Q: What does ML-HSE06+SOC give for ZnS₁₋ₓTeₓ (x = 0.75)/Hg₀.₅₆₂₅Zn₀.₄₃₇₅Se₀.₆₈₇₅Te₀.₃₁₂₅ grown on GaSb(110) (remark: this method failed a lab check)?
A: The hole barrier from the first layer into the second is 0.04 eV.